Approximate values from a learned model for known or invented materials (not calculations):

ML-r²SCAN run on TmRu2 in Fd-3m finished: ε2 at 633 nm = 37.8
ML-r²SCAN run on La3Mg in No. 123 finished: ε2 at 633 nm = 21.4
ML-r²SCAN run on WAs2Te in No. 12 finished: ε2 at 633 nm = 14.9
ML-r²SCAN run on Sn2Ta6N in No. 225 finished: ε2 at 633 nm = 23.6